Slide 4: MnZrPd at a glance
ML-estimated polycrystalline bulk modulus: 147 GPa
As for Co3Ge, its ML-estimated bulk modulus is 170 gigapascals.